A fitted model's guesses for possibly hypothetical materials (not calculations):

Crystal  Symmetry  Case  Functional  Remark  Result
amorphous Zr71B29  -  -  ML-r2SCAN  a learned potential made the glass; the modulus is about 15% above a fully relaxed glass's  Young's modulus 103 GPa
HgInGaSe4(110) surface  I-4  from the bulk band edges  ML-r²SCAN+rVV10  -  ionization energy 6.1 eV
IrTa–a-Al2O3 interface, interfacial oxygen 4.5 nm⁻²  -  -  ML-r2SCAN  a learned potential made the glass; this method failed a lab check  effective work function 4.7 eV
a-Ge37Se54Te9  -  -  ML-r²SCAN+rVV10  a learned potential made the glass  Young's modulus 20 GPa
fcc Cu(111) contact to rhombohedral Fe2O3(0001)  -  -  ML-r²SCAN+rVV10 with HSE06 band edges  this method failed a lab check  electron barrier 1.3 eV
a-InCaOxNy (In:Ca = 71:29, O:N = 55:45)  -  -  ML-r2SCAN  a learned potential made the glass  static dielectric constant 17
RuRh5Pt2  I4/mmm  -  ML-r2SCAN  -  estimated band gap 0.0 eV
SrMnWO6  P2/c  -  ML-r²SCAN+U  -  estimated band gap 2.4 eV
Li3YBi2S6  C2/m  (021) surface  ML-r2SCAN  -  ionization energy 5.3 eV
MgV3Si2O8  Cmcm  -  ML-r²SCAN+U  -  hole mass 10 m_e
P42/nmc ZrO2(001) on Pnma YCrO3(100)  -  -  ML-r²SCAN+rVV10 with HSE06 band edges  -  valence offset (film less substrate) -1.1 eV
amorphous Zn69Ni20Ge11 oxide  -  -  ML-r²SCAN with HSE06's shift  a learned potential made the glass; this method failed a lab check  estimated Tauc gap 2.6 eV
a-BeO gate dielectric on WSe2 monolayer  -  -  ML-r²SCAN with hybrid band edges  a learned potential made the glass; this method failed a lab check  electron barrier 3.3 eV
film of rhombohedral LiCoO2(0001) on cubic KMgF3(100)  -  -  ML-r²SCAN+rVV10 with HSE06 band edges  -  valence offset (film less substrate) 3.6 eV
a-Ta0.56Sc0.27Si0.17O2.145  -  -  ML-r2SCAN  a learned potential made the glass  static dielectric constant 15
Mg2SiO4  Imma  F on O's site  ML-r²SCAN with HSE06 band edges  further charges may be stable  transition level above valence band (+1/0) 6.4 eV